Ba2La3In7Au3 in Fmmm | ML-r2SCAN | plasma energy: 2.45 eV
Mn6Ga2SiAs in Fm-3m | ML-r2SCAN | plasma energy: 2.93 eV
Ba5TeRu10Rh9 in P-4m2, No. 115 | ML-r2SCAN+rVV10 | plasma energy: 3.14 eV
Ti8Mn7Fe6Sn3Ge10 in Amm2, No. 38 | ML-r2SCAN | plasma energy: 2.03 eV
Zr20Ta3Cr2Ag3Bi2 in P4/mmm, No. 123 | ML-r2SCAN | plasma energy: 2.38 eV
CrWO2 in C2/m | ML-r2SCAN+U | plasma energy: 3.68 eV
Zr10C7N3 in P4/mmm, No. 123 | ML-r2SCAN | plasma energy: 4.32 eV
CuMnAl2Se4 in I-42m, No. 121 | ML-r2SCAN+rVV10 | plasma energy: 1.89 eV
MgPtAuGa in F-43m, No. 216 | ML-r2SCAN | plasma energy: 8.19 eV
AgPdSe3 in C2/m, No. 12 | ML-r2SCAN | plasma energy: 2.26 eV
LaSi2 in P4332, No. 212 | ML-r2SCAN | plasma energy: 4.16 eV
HfCuZnSn in Pmmm, No. 47 | ML-r2SCAN | plasma energy: 5.11 eV
Rh5Se4 in I4/m | ML-r2SCAN | r2SCAN plasma frequency: 3.06 eV
TiTa2Cr6 in I41/amd | ML-r2SCAN | plasma energy: 4.42 eV
Sc2TaBi in P4/mmm | ML-r2SCAN | plasma energy: 3.90 eV
ScNbZn6 in P4/mmm, No. 123 | ML-r2SCAN | plasma energy: 4.11 eV